# Machine-learning estimates for known or invented materials (not simulated directly)

Compound; Theory; Remark; Electron barrier [eV]
I4/mmm In(101) on C2/m MgV2O6(001); ML-r2SCAN+rVV10 with HSE06 band edges; this method failed a lab check; 0.61
MoSi2(001) contact to WO3(001); ML-r2SCAN+rVV10 with HSE06 band edges; this method failed a lab check; -0.74